Surrogate-model predictions

compound  method  remark  work of interfacial separation [J m⁻²]
Th(100) [Fm-3m]/NdOBr(001) [P4/nmm] interface  ML-predicted r2SCAN+rVV10  this method failed a lab check: work of separation  0.6
Pm-3m LuMg(110) on Cc Ga2Se3(010)  ML-predicted r2SCAN+rVV10  this method failed a lab check: work of separation  2.2